Estimates, from a fitted model

Columns: ML-estimated enthalpy of formation [eV/atom]; ML-estimated bulk modulus B [GPa]; ML-estimated coefficient of thermal conductivity [W m⁻¹ K⁻¹]; ML-estimated melting point T_m [K]
K11P5O18 is -2.56 36 1.46 1207
Ir<sub>0.02</sub>Pd<sub>0.98</sub> (Fm-3m) is 0.00 190 62 1784
SmAlS<sub>3</sub> is -1.87 80 1.31 1449
Mo<sub>0.95</sub>V<sub>0.05</sub>C<sub>0.996</sub> is -0.20 340 43.6 2796
Ca2Nd3MgSb5 is -1.15 50 1.22 1625
Er2NiN6 is -0.67 160 7.7 1618
As6.4Bi1.6S8.1 is -0.21 22 0.81 728
W<sub>3</sub>N<sub>2</sub> is -0.25 400 28.8 2510
Na2TeF6 is -2.54 27 1.18 713
CaMnS<sub>3</sub> (Pnma) is -1.36 60 1.66 1282
SmTa<sub>6</sub>AlV<sub>2</sub>O<sub>23</sub> is -3.02 150 1.98 1649
TaBr<sub>2</sub>N is -1.03 28 3.01 884
Sr<sub>2</sub>YCu<sub>3</sub>O<sub>7</sub> is -2.16 120 6.5 1629
Mn<sub>2</sub>H<sub>3</sub>Cl is -0.53 41 3.94 960
lithium metathiogermanate is -1.04 37 4.23 1013
ErBrO is -3.28 45 3.73 1697
FeAl2S4 is -1.15 59 2.80 1482
Mo<sub>2</sub>As (I4<sub>1</sub>/amd) is -0.18 210 13.1 1854
Cu<sub>3</sub>Rh<sub>2</sub> is 0.02 180 58 1400
AgSe is -0.10 41 2.35 867
VRh<sub>2</sub> is -0.32 240 22.6 1804
Ca<sub>6</sub>TbMn<sub>3</sub>PO<sub>16</sub> is -2.93 130 1.92 1873
RbAlCdCl<sub>6</sub> is -1.83 13 0.75 683
SmRu<sub>5</sub> is 0.00 190 18.8 2044